ML estimates for known or invented materials (not first-principles results).

We ran ML-r2SCAN+rVV10 with HSE06 band edges on cobalt aluminide (110)/magnesium titanate (10−14) and found that its n-type Schottky barrier height is 1.1 eV.

When CuPd(110)/aluminum nitride (10−10) is calculated with ML-r2SCAN+rVV10 with HSE06 band edges, the n-type Schottky barrier height is 3.4 eV.

When lanthanum(111)/corundum-structured alumina(01−12) is calculated with ML-r2SCAN+rVV10 with HSE06 band edges, the n-type Schottky barrier height is 3.1 eV.

We ran ML-r2SCAN+rVV10 with HSE06 band edges on gallium(010)/Zr-terminated strontium zirconate (101) and found that its n-type Schottky barrier height is 1.8 eV.

When thallium(0001)/zinc metatitanate (0001) is calculated with ML-r2SCAN+rVV10 with HSE06 band edges, the n-type Schottky barrier height is 1.7 eV.

We ran ML-r2SCAN+rVV10 with HSE06 band edges on rhenium(0001)/Mg-terminated potassium magnesium fluoride (001) and found that its n-type Schottky barrier height is 4.7 eV.

When cobalt aluminide (110)/scandium phosphate (100) is calculated with ML-r2SCAN+rVV10 with HSE06 band edges, the n-type Schottky barrier height is 2.1 eV.

We ran ML-r2SCAN+rVV10 with HSE06 band edges on gallium(010)/polar orthorhombic hafnia-structured hafnium oxide (100) and found that its n-type Schottky barrier height is 1.8 eV.

When Pt$_{3}$Sn(111)/quartz-structured germanium dioxide (0001) is calculated with ML-r2SCAN+rVV10 with HSE06 band edges, the n-type Schottky barrier height is 0.8 eV.

When K(110) on ZrO2(001) (tetragonal zirconia structure) is calculated with ML-r2SCAN+rVV10 with HSE06 band edges, the n-type Schottky barrier height is 0.5 eV.

When Cu$_{3}$Au(111)/magnesium fluoride (100) is calculated with ML-r2SCAN+rVV10 with HSE06 band edges, the n-type Schottky barrier height is 2.9 eV.

When tin(100)/magnesium silicon nitride (100) is calculated with ML-r2SCAN+rVV10 with HSE06 band edges, the n-type Schottky barrier height is 3.2 eV.

When aluminum(001)/Sn-terminated strontium stannate (010) is calculated with ML-r2SCAN+rVV10 with HSE06 band edges, the n-type Schottky barrier height is 0.1 eV.

We ran ML-r2SCAN+rVV10 with HSE06 band edges on nickel monoaluminide (110)/BaO-terminated barium titanate (001) and found that its n-type Schottky barrier height is 0.5 eV.

When silver(001)/rutile-structured germanium dioxide (101) is calculated with ML-r2SCAN+rVV10 with HSE06 band edges, the n-type Schottky barrier height is 0.6 eV.

When rhenium(0001)/Ti-terminated calcium titanate (010) is calculated with ML-r2SCAN+rVV10 with HSE06 band edges, the n-type Schottky barrier height is 0.5 eV.

When CuAu(101)/BaO-terminated barium zirconate (001) is calculated with ML-r2SCAN+rVV10 with HSE06 band edges, the n-type Schottky barrier height is 2.3 eV.

We ran ML-r2SCAN+rVV10 with HSE06 band edges on titanium aluminide (101)/disilicon dinitride oxide (010) and found that its n-type Schottky barrier height is 3.6 eV.

We ran ML-r2SCAN+rVV10 with HSE06 band edges on iron(110)/lanthanum oxychloride (001) and found that its n-type Schottky barrier height is 1.5 eV.

When nickel(111)/K-terminated potassium magnesium fluoride (001) is calculated with ML-r2SCAN+rVV10 with HSE06 band edges, the n-type Schottky barrier height is 5.7 eV.

We ran ML-r2SCAN+rVV10 with HSE06 band edges on cadmium(0001)/sodium fluoride (110) and found that its n-type Schottky barrier height is 3.2 eV.

We ran ML-r2SCAN+rVV10 with HSE06 band edges on palladium(111)/cuprous oxide (111) and found that its n-type Schottky barrier height is 1.1 eV.

When molybdenum(110)/ceria(110) is calculated with ML-r2SCAN+rVV10 with HSE06 band edges, the n-type Schottky barrier height is 0.6 eV.

We ran ML-r2SCAN+rVV10 with HSE06 band edges on aluminum(001)/aluminum fluoride (10−10) and found that its n-type Schottky barrier height is 2.1 eV.

When beryllium(0001)/potassium chloride (110) is calculated with ML-r2SCAN+rVV10 with HSE06 band edges, the n-type Schottky barrier height is 3.9 eV.

We ran ML-r2SCAN+rVV10 with HSE06 band edges on chromium(110)/lithium metasilicate (100) and found that its n-type Schottky barrier height is 2.5 eV.

We ran ML-r2SCAN+rVV10 with HSE06 band edges on thallium(0001)/niobium pentoxide (110) and found that its n-type Schottky barrier height is 0.9 eV.

When AgMg(110)/lead(II) oxide (001) is calculated with ML-r2SCAN+rVV10 with HSE06 band edges, the n-type Schottky barrier height is 0.7 eV.

We ran ML-r2SCAN+rVV10 with HSE06 band edges on Zn(0001) on Al2O3(01−12) (corundum structure) and found that its n-type Schottky barrier height is 3.7 eV.

We ran ML-r2SCAN+rVV10 with HSE06 band edges on Cu$_{3}$Au(111)/potassium bromide (001) and found that its n-type Schottky barrier height is 2.6 eV.

We ran ML-r2SCAN+rVV10 with HSE06 band edges on antimony(0001)/gallium phosphate (01−12) and found that its n-type Schottky barrier height is 2.2 eV.

When gold(111)/tantalum pentoxide (100) is calculated with ML-r2SCAN+rVV10 with HSE06 band edges, the n-type Schottky barrier height is 0.9 eV.